Surrogate-model predictions

Within ML-predicted r2SCAN+rVV10, P6_3/mmc Co (10-10) on top of P6/mmm ScB2 (10-11) is found to have an interface separation energy of 3.5 J m⁻².
P4_2/mbc SeO2 (100) on top of Pnna SnWO4 (010) was studied in ML-predicted r2SCAN+rVV10, where its interface separation energy equals 0.3 J m⁻².
Within ML-predicted r2SCAN+rVV10, a RuAl (110)/Sn-terminated SrSnO3 (010) stack (remark: this method failed a lab check: a work of adhesion's change between two substrates) is found to have a work of interfacial separation per unit area of 2.4 J m⁻².
Within ML-predicted r2SCAN+rVV10, P-3m1 ZrS2(0001) on F-43m BN(110) is found to have an interface separation energy of 0.3 J m⁻².
Within ML-predicted r2SCAN+rVV10, AgMg(110) on Hf-ended HfB2(0001) (aluminium diboride structure) (remark: this method has passed no lab check, and failed one on pairs that react) is found to have a work of interfacial separation per unit area of 3 J m⁻².
Within ML-predicted r2SCAN+rVV10, Pm-3m HfRu(110) on Pa-3 PdSb2(110) is found to have an interface separation energy of 3 J m⁻².
Cmce BaB2Se6 (001) on top of R-3m NaYS2 (0001) was studied in ML-predicted r2SCAN+rVV10, where its interface separation energy equals 0.3 J m⁻².
Within ML-predicted r2SCAN+rVV10, I4/m Ti4O5(101) on F-43m AlP(111)A (remark: this method failed a lab check: work of separation) is found to have an interface separation energy of 2.4 J m⁻².
Pnma PtGe (001) on top of Fm-3m HgF2 (100) was studied in ML-predicted r2SCAN+rVV10 (remark: this method failed a lab check: work of separation), where its interface separation energy equals 1.8 J m⁻².
P6_3/mmc MnAs (10-10) on top of Pm-3n V3Sn (100) was studied in ML-predicted r2SCAN+rVV10, where its interface separation energy equals 2.8 J m⁻².
Within ML-predicted r2SCAN+rVV10, Fm-3m RbCl(110) on F-43m ScAuSn(110) is found to have an interface separation energy of 0.8 J m⁻².
Im-3m Ta(110) on P-3m1 SrZn2As2(0001) was studied in ML-predicted r2SCAN+rVV10 (remark: this method failed a lab check: work of separation), where its interface separation energy equals 2.4 J m⁻².
F-43m ScPtSb (110) on top of Cmcm NaAlF4 (010) was studied in ML-predicted r2SCAN+rVV10, where its interface separation energy equals 0.4 J m⁻².
Pm-3n Mo3Si(100) on Pn-3m Ag2O(100) was studied in ML-predicted r2SCAN+rVV10 (remark: this method failed a lab check: work of separation), where its interface separation energy equals 3.9 J m⁻².
Within ML-predicted r2SCAN+rVV10, F-43m SiC(110) on Pnma GdGaO3(001) is found to have an interface separation energy of 3.6 J m⁻².
Within ML-predicted r2SCAN+rVV10, Pmmn Cu3Ge (001) on top of Fm-3m ZrC (100) is found to have an interface separation energy of 2.1 J m⁻².
Within ML-predicted r2SCAN+rVV10, Pbcn Rh2O3 (100) on top of Cmc2_1 Bi2GeO5 (100) is found to have an interface separation energy of 2.1 J m⁻².
Within ML-predicted r2SCAN+rVV10, Pm-3m YZn (110) on top of R-3m RbHoO2 (0001) (remark: this method failed a lab check: work of separation) is found to have an interface separation energy of 0.3 J m⁻².
Within ML-predicted r2SCAN+rVV10, Pm-3m HfIr3 (100) on top of Fm-3m Al (110) is found to have an interface separation energy of 6.1 J m⁻².
Within ML-predicted r2SCAN+rVV10, Pm-3m TiRe (110) on top of P6_3/mmc Mg (0001) is found to have an interface separation energy of 2.9 J m⁻².
Pnma Nb2C (011) on top of P4_2/mnm Ti2N (210) was studied in ML-predicted r2SCAN+rVV10, where its interface separation energy equals 3.7 J m⁻².
Within ML-predicted r2SCAN+rVV10, I-42m Cu2HgSiTe4(001) on F-43m AlSb(100) is found to have an interface separation energy of 1.6 J m⁻².
Fm-3m Ir2P(100) on Fm-3m TiN(100) was studied in ML-predicted r2SCAN+rVV10, where its interface separation energy equals 3.3 J m⁻².
Within ML-predicted r2SCAN+rVV10, Cmcm ZrSi2(001) on Pbcn Rh2O3(010) (remark: this method failed a lab check: work of separation) is found to have an interface separation energy of 3.7 J m⁻².
P42/nmc ZrO2(001) on P-1 CaGe2O5(10-1) was studied in ML-predicted r2SCAN+rVV10, where its interface separation energy equals 2 J m⁻².
Within ML-predicted r2SCAN+rVV10, P6_3/mmc Tm (0001) on top of P-31c Ti3O (10-10) is found to have an interface separation energy of 3 J m⁻².
Within ML-predicted r2SCAN+rVV10, Pm-3m LaMg (111) on top of P6_3/mmc V2AlC (0001) is found to have an interface separation energy of 2.8 J m⁻².
a RuAl (110)/Si2N2O (110) stack was studied in ML-predicted r2SCAN+rVV10 (remark: this method failed its lab check), where its work of interfacial separation per unit area equals 2.1 J m⁻².
Pnma Pt2Ge3 (100) on top of Fm-3m LaS (100) was studied in ML-predicted r2SCAN+rVV10, where its interface separation energy equals 2 J m⁻².
Fd-3m LiZn(111) on P-62m CaAgAs(10-10) was studied in ML-predicted r2SCAN+rVV10 (remark: this method failed a lab check: work of separation), where its interface separation energy equals 2 J m⁻².
Within ML-predicted r2SCAN+rVV10, F-43m ZnS (110) on top of F-43m AlSb (110) is found to have an interface separation energy of 0.5 J m⁻².
Pm-3m Sr3SnO (100) on top of Pm-3m Cu3Au (110) was studied in ML-predicted r2SCAN+rVV10, where its interface separation energy equals 2.1 J m⁻².